Approximate values from a learned model (not first-principles results)

When non-crystalline Zn$_{0.32}$Sn$_{0.27}$In$_{0.23}$Mg$_{0.18}$O$_{1.385}$ is calculated with ML-r2SCAN+rVV10 (remark: a learned potential made the glass), the energy of formation ΔE$_f$ is -1.89 eV per atom.